Surrogate-model predictions (not simulated directly):

Compound & Symmetry & Method & Stiffness matrix element C33 [GPa] \\
\hline
CaNiF5 & P21/c & ML-r2SCAN+U & 116 \\
WPd6Ga & P4/mmm & ML-r²SCAN & 273 \\
La16Al4GaGeRh3 & Amm2 & ML-r²SCAN & 67 \\
PrPt2Si & Cmcm & ML-r²SCAN & 223 \\
GaSbS3 & C2/m & ML-r2SCAN+rVV10 & 39 \\
Ag2HgGeSe3Te & Cm & ML-r2SCAN+rVV10 & 55 \\
RaBa3Al8O16 & P-31m & ML-r2SCAN+U & 166 \\
Ba8SbP4 & C2/m & ML-r2SCAN+rVV10 & 26 \\